# Surrogate-model predictions for possibly hypothetical materials (not simulated directly)

## Ba3GaF9 (#62)
ML-DFT (r2SCAN) results
electron band mass: 0.64 m_0

## K2Li2ThTe4 (#12)
ML-r²SCAN+rVV10 results
electron band mass: 0.71 m_0

## C15H19NO2 (#2)
ML-r²SCAN+rVV10 results
electron band mass: 7.0 m_0

## CsK2BAs2 (#1)
ML-r²SCAN+rVV10 results
electron band mass: 0.66 m_0

## NaAcBe2H8 (#147)
ML-DFT (r2SCAN) results
electron band mass: 1.17 m_0

## BaSrMgWO6 (#216)
ML-DFT (r2SCAN) results
electron band mass: 1.21 m_0

## BaZnSc6O11 (#166)
ML-r²SCAN+U results
electron band mass: 1.48 m_0

## Ca2Sn4Hg3As2S10 (P-1)
ML-r²SCAN+rVV10 results
electron band mass: 0.37 m_0